Properties predicted by machine learning for known or invented materials

[ML-r2SCAN + SOC] orthorhombic Bi₄O₅Cl₂ (Cmc2₁, orthorhombic): VB spin-splitting coefficient α = 0.1261 eV Å